# ML estimates for possibly hypothetical materials

* radium ruthenium oxide Ra$_3$Ru$_2$O$_9$ in R$\bar{3}$c, #167: ML-DFT-r2SCAN bulk modulus 73 GPa
* junction between Cd$_{0.8125}$Mg$_{0.1875}$S$_{0.8125}$Te$_{0.1875}$ and MgS$_{1-x}$Se$_x$ (x = 0.375) (substrate: Hg$_{0.25}$Zn$_{0.75}$Se(001)): ML-HSE06 + SOC (remark: this method failed a lab check) hole barrier from the first layer into the second 1.04 eV
* PbHo2Te4 in No. 10: ML-DFT-r2SCAN (remark: 4f levels left out) estimated band gap 1.44 eV
* Re(0001) on top of La$_2$O$_3$(0001) (A-type sesquioxide structure): ML-r2SCAN+rVV10 with HSE06 band edges electron barrier 1.87 eV
* W-Ni compound WNi$_3$ in Pmmn, #59, single Ni ↔ W site swap, charge: 0: ML-DFT-r2SCAN energy to exchange two nearby atoms 1.74 eV
* IrTe$_2$/SiGe(100) interface: ML-DFT-r2SCAN interface energy 0.55 J/m²
* zinc germanide ZnGe$_2$ in C2/m, #12: ML-r2SCAN+D4 energy of formation 0.10 eV per atom
* R-3c Al2O3(01-12) on Cc Cu2GeS3(010), fit 2: ML-r2SCAN+rVV10 (remark: this method failed a lab check) work of separation 0.94 J/m²
* cubic CaTe(100)/cubic IrP$_3$(100): ML-r2SCAN+rVV10 with HSE06 band edges valence offset (film less substrate) -1.11 eV
* MgCr$_2$Br$_2$Cl$_4$ in P2$_1$3, #198: ML-r2SCAN+U+rVV10 and HSE06 static permittivity 6.41
* CaTiN2 in P4/mmm, at 300 K: ML-DFT-r2SCAN isotopically pure lattice thermal conductivity 7.0 W/(m K)
* gold indium antimonide Au$_4$InSb$_3$ in Cmmm, #65, single Au ↔ Sb site swap, charge: 0: ML-DFT-r2SCAN energy to exchange two nearby atoms 0.51 eV
* InCuAl4 in Cmcm, Al and In on each other's sites, charge: 0: ML-DFT-r2SCAN energy to exchange two nearby atoms 0.32 eV
* palladium telluride Pd$_{13}$Te$_2$ in C2/m, #12, (20$\bar{1}$) slab: ML-DFT-r2SCAN surface energy 1.20 J/m²
* barium indium tin telluride Ba$_2$InSnTe$_5$ in Cmc2$_1$, #36: ML-r2SCAN+rVV10 bulk modulus 30.5 GPa
* sodium indium telluride NaInTe$_2$ in I$\bar{4}$2d, #122, (110) slab: an ML model of the study of adsorption in HSE06 (starting from r2SCAN's structures) adsorption energy of H by HSE06 0.96 eV
* CrB-type TaB(001)/trigonal Si$_3$N$_4$(10$\bar{1}$0): ML-r2SCAN+rVV10 with HSE06 band edges (remark: this method failed a lab check) electron barrier 3.62 eV
* glassy Al$_{0.73}$Y$_{0.27}$O$_{1.5}$: ML-r2SCAN+rVV10 (remark: a learned potential made the glass) density 3.77 g/cm³
* glassy Si$_{0.76}$Mg$_{0.14}$Ta$_{0.05}$Ti$_{0.05}$O$_{1.885}$: an ML model of a learned potential density 2.57 g/cm³
* La-Pd compound La$_4$Pd in P2/m, #10: ML-r2SCAN+rVV10 bulk modulus 30.7 GPa
* cobalt platinum boride Co$_7$PtB$_4$ in Pmm2, #25, (001) slab: ML-DFT-r2SCAN surface energy 2.38 J/m²
* cubic HfN(100)/orthorhombic FeAl$_6$(111): ML-r2SCAN+rVV10 (remark: this method failed a lab check) work of separation 2.22 J/m²
* ZrH/ZnTe(110) interface: ML-r2SCAN with HSE06 band edges (remark: this method failed a lab check) electron barrier 0.83 eV
* C9H9Cl2Br3Cd3S in P-1: ML-DFT-HSE06 estimated band gap 4.15 eV
* Ag4SiTe4 in P42/n: ML-DFT-r2SCAN electronic permittivity 10.1
* Y-Sc-Ir compound Y$_2$ScIr$_2$ in C2/m, #12: ML-DFT-r2SCAN bulk modulus 102 GPa
* Mg2MoO5 in I41/a: ML-r2SCAN+U shear modulus 43.4 GPa
* Mg2Ga2GeSe6 in Fdd2: ML-DFT-HSE06 estimated band gap 2.16 eV
* Sc$_3$Be$_3$Zn$_6$Fe$_2$Rh$_2$ in P1, #1: ML-DFT-r2SCAN energy of formation -0.33 eV per atom
* P-3m1 ZrTe2(0001) on R-3m KYS2(0001): ML-r2SCAN+rVV10 with HSE06 band edges (remark: this method failed a lab check) electron barrier 2.96 eV
* bismuth indate (BiInO$_3$) in Pnma, #62: ML-DFT-r2SCAN electronic permittivity 5.82
* calcium strontium oxide CaSr$_2$O$_4$ in I4$_1$/a, #88: ML-DFT-r2SCAN static permittivity 13.9